Learned estimates of DFT results for possibly hypothetical materials (not simulated directly)

Within ML-r²SCAN, RaLi2PuS4 [I222] is found to have an electronic contribution to the dielectric constant from r2SCAN of 5.8. K2CoO3 [Cmme] was studied in ML-r²SCAN, where its predicted VBM–CBM gap equals 1.2 eV.